Surrogate-model predictions

- Fm-3m AgCl(100) on Pa-3 ZnSe2(100): estimated r2SCAN+rVV10 W_sep 0.5 J m⁻²
- NbB2(0001) (P6/mmm) deposited on GaF3(01-12) (R-3c): estimated r2SCAN+rVV10 (remark: this method failed a lab check: work of separation) W_sep 2.1 J m⁻²
- LaGa2(10-12) (P6/mmm) deposited on CaMg2N2(0001) (P-3m1): estimated r2SCAN+rVV10 (remark: this method failed a lab check: work of separation) W_sep 1.2 J m⁻²
- TiB2(10-11) (P6/mmm) deposited on In4Sn3O12(001) (P-1): estimated r2SCAN+rVV10 (remark: this method failed a lab check: work of separation) W_sep 2.9 J m⁻²
- SrPd2(110) (Fd-3m) deposited on LaCuO3(11-20) (R-3c): estimated r2SCAN+rVV10 W_sep 2.6 J m⁻²
- SrPd2(110) (Fd-3m) deposited on RbNdO2(10-14) (R-3m): estimated r2SCAN+rVV10 (remark: this method failed a lab check: work of separation) W_sep 1 J m⁻²
- P4/nmm ZrSiSe(001) on I4/m Ti4O5(101): estimated r2SCAN+rVV10 W_sep 1.7 J m⁻²
- TaN(11-20) (P-62m) deposited on Pd(110) (Fm-3m): estimated r2SCAN+rVV10 W_sep 2.4 J m⁻²
- Pb(111) on TiSi2(010) (C54 structure): estimated r2SCAN+rVV10 (remark: this method has passed no lab check, and failed one on pairs that react) W_sep 1.3 J m⁻²
- Fm-3m BaO(100) on P4/nmm LaCuOS(102): estimated r2SCAN+rVV10 W_sep 1 J m⁻²
- Nb(110) (Im-3m) deposited on TaSb2(20-1) (C2/m): estimated r2SCAN+rVV10 W_sep 2.9 J m⁻²
- WC(10-11) (P-6m2) deposited on Pd2B(101) (Pnnm): estimated r2SCAN+rVV10 W_sep 3.7 J m⁻²